Surrogate-model predictions

* CuAu-I ordered InGaAs2, nearest-neighbor Mn_i–Si_Ga pair, an ordered alloy: ML-HSE06 binding energy (positive if they attract) (Fermi level at the conduction band's bottom) 0.13 eV
* 4H-SiC, nearest-neighbor H_i–S_Si pair: ML-predicted HSE06 binding energy (positive if they attract) (between neutral defects) 2.28 eV
* alpha-Al2O3, nearest-neighbor Ni_i–Ni_i pair: ML-HSE06 binding energy (positive if they attract) (Ni_i(-1) + Ni_i(-1) → Ni_i–Ni_i(-2)) 0.87 eV
* zinc-blende GaAs (F-43m), nearest-neighbor Cl_i–P_Ga pair: ML-HSE06 binding energy (positive if they attract) (Fermi level at mid-gap) 1.08 eV
* w-AlN, nearest-neighbor v_Al–I_N pair: estimated HSE06 binding energy (positive if they attract) (Fermi level at mid-gap) 4.92 eV
* HfO2 (Pca21), Cd on Hf's site next to N on O's site: estimated HSE06 binding energy (positive if they attract) (Cd_Hf(-2) + N_O(+2) → Cd_Hf–N_O(0)) 1.5 eV
* rutile GeO2, nearest-neighbor Si_Ge–Al_Ge pair: ML-HSE06 binding energy (positive if they attract) (Al_Ge(0) + Si_Ge(0) → Al_Ge–Si_Ge(0)) 0.14 eV
* wurtzite GaN (P6_3mc), nearest-neighbor Be_i–Ge_Ga pair: ML-predicted HSE06 binding energy (positive if they attract) (Ge_Ga(+1) + Be_i(+2) → Ge_Ga–Be_i(+3)) -1.04 eV
* cubic BAs (F-43m), As on B's site next to Cu on B's site: ML-HSE06 binding energy (positive if they attract) (Fermi level at mid-gap) 1.47 eV
* monoclinic ZrO2 (P2_1/c), nearest-neighbor Cl_O–As_Zr pair: ML-estimated HSE06 binding energy (positive if they attract) (between neutral defects) 2.98 eV
* 2H-MoS2 (P63/mmc), F on S's site next to Zn on Mo's site: estimated HSE06 binding energy (positive if they attract) (F_S(0) + Zn_Mo(-1) → F_S–Zn_Mo(-1)) 1.75 eV
* beta-Ga2O3, nearest-neighbor O_i–Cu_Ga pair: estimated HSE06 binding energy (positive if they attract) (between neutral defects) 1.04 eV